Neural-network predictions for known or invented materials.

ML-r2SCAN gives triclinic Fe3TcTe8 [P-1] a rigidity modulus of 17.9 GPa.

ML-r²SCAN+rVV10 predicts that monoclinic Rb3Au2TlSb2 [Pm] has a rigidity modulus of 8.9 GPa.

ML-r2SCAN predicts that orthorhombic Hf8RuSb6 [Pmmn] has a rigidity modulus of 46.7 GPa.

ML-r2SCAN predicts that tetragonal MgPt6Au [P4/mmm] has a rigidity modulus of 68 GPa.

ML-r²SCAN+rVV10 gives rhombohedral Rb3CaY3Te7 [R3m] a rigidity modulus of 19.8 GPa.

ML-r2SCAN predicts that rhombohedral Zr7Pb3C4H4 [R-3m] has a rigidity modulus of 54 GPa.

ML-r²SCAN+rVV10 gives monoclinic K2Ni2Se5 [C2/c] a rigidity modulus of 12.8 GPa.

ML-r2SCAN predicts that Mg7Sc4NbPd9 [R3m] has a rigidity modulus of 33.1 GPa.